Machine-learning estimates, not calculations

[estimated r2SCAN+rVV10] SnS2(0001)/Rb2HgO2(101) interface: interface separation energy = 0.21 J m-2
[estimated r2SCAN+rVV10] CoAl(100)/In(101) interface: interface separation energy = 3.92 J m-2
[estimated r2SCAN+rVV10] TiSe2(0001)/MoP(0001) interface: interface separation energy = 2.35 J m-2
[estimated r2SCAN+rVV10] RbSmSe2(10-14)/OsAl2(001) interface: interface separation energy = 1.04 J m-2